Machine-learning estimates, not calculations

| compound | method | remark | work of separation [J/m²] |
|---|---|---|---|
| BaMoO₃(100) [Pm3̄m]/NbN(101̄0) [P6̄m2] junction | surrogate r2SCAN+rVV10 | - | 2.4 |
| F-43m ScPdSb(110) on R-3m RbLaO2(10-14) | surrogate r2SCAN+rVV10 | - | 0.9 |
| TaN(100) [Fm3̄m]/KMgF₃(100) [Pm3̄m] junction | surrogate r2SCAN+rVV10 | this method failed a lab check: work of separation | 0.6 |
| R-3m RbHoSe2(10-14) on F-43m TaRuSb(110) | surrogate r2SCAN+rVV10 | - | 1.1 |